1. monolayer PbI2 on Pt3Sn(111): ML-r2SCAN+rVV10 with HSE06 band edges (remark: this method failed a lab check) Schottky barrier height for electrons 0.56 eV
2. triclinic Sr₂CO₄ [P1, no. 1], Cl-for-O substitution (Cl_O), defect formation energy minimized over growth conditions: ML-r2SCAN with HSE06 band edges (remark: further charges may be stable) formation energy (E_F = E_g/2) 2.91 eV
3. Ba3Mn7O10 [Pmmn]: ML-r2SCAN+U (remark: without LO-TO splitting) ω_max(Γ) 574 cm^-1
4. a-P₁₁.₇Nb₁₁.₄Ta₅.₄O₇₁.₄: ML-r2SCAN+rVV10 (remark: a learned potential made the glass) Young's modulus 63 GPa
5. Ni3PdSe6 [R3], (01-12) surface: ML-RPBE E_ads of CO (RPBE) -0.46 eV
6. CoHfBP amorphous alloy (atomic ratio Co:Hf:B:P = 59:18:14:9): ML-DFT-r2SCAN (remark: a learned potential made the glass; the modulus is about 15% above a fully relaxed glass's) Young's modulus 167 GPa
7. BaSrHg5Bi2SiO6 [Fmm2]: ML-DFT-r2SCAN compression modulus 41.2 GPa
8. La2NiO4 [P4322], (100) surface, from the bulk band edges: ML-DFT-HSE06 IP 5.19 eV
9. triclinic Li₃V₃Br₂Cl₄F₁₂ [P1̄, no. 2]: ML-r2SCAN, averaged at 300 K, over all directions average effective mass of holes 4.3 m_0
10. PdBi7 [Fm-3m]: ML-DFT-r2SCAN modulus of rigidity 11.1 GPa
11. junction between La₀.₅Bi₀.₅Al₀.₂₅Sc₀.₇₅O₃ and CaSnO₃, coherently strained to (001)-oriented AgNbO₃: an ML model of a dielectric-dependent hybrid+SOC (remark: this method failed a lab check) barrier height for holes going from the first layer to the second layer 1.65 eV
12. BaLa2AlInS7 [P-1]: ML-DFT-r2SCAN average electron effective mass 1.24 m_0
13. Sn3Ge8PdC24N24 [P-3]: ML-r2SCAN and r2SCAN+rVV10 total (electronic + ionic) dielectric constant 6.8
14. orthorhombic strontium molybdenum oxide SrMoO₄ [Cmcm, no. 63]: ML-DFT-r2SCAN compression modulus 43.4 GPa
15. rhombohedral mercury gold phosphide Hg₃AuP₈ [R3̄, no. 148]: ML-DFT-r2SCAN compression modulus 68 GPa
16. (010)-oriented monoclinic KLaO₃IH₃ surface [P2₁/c, no. 14], from the bulk band edges: ML-DFT-r2SCAN IP 5.58 eV